Q: What does ML-r²SCAN + spin-orbit coupling give for C22H28I4N4Se2PdCu2 in P-1, #2?
A: The spin-splitting parameter α of the conduction band is 0.0000 eV Å.

Task: estimate the ML-r²SCAN + spin-orbit coupling result for CaLuF5 in C2/c, #15.
Answer: spin-splitting parameter α of the conduction band 0.0000 eV Å

Q: What does ML-r²SCAN + spin-orbit coupling give for Pb4Zr3GeO12 in Imm2, #44?
A: The spin-splitting parameter α of the conduction band is 0.2801 eV Å.

Q: What does ML-r²SCAN + spin-orbit coupling give for Rb3InTe3 in P42212?
A: The spin-splitting parameter α of the conduction band is 0.0977 eV Å.